Estimates, from a fitted model

# ML-estimated dielectric constant
Sr10TiAl6O21 12.5
Ti0.4Sn0.6O2 25.5
NaBiMoWO8 25.8
CdIn2CoO6 16.8
La2NiSnO6 19.9
Sn0.31PbSi0.69O3 26.6
Gd2ErTaO7 25.7
Ca4PrBi3O10 23.0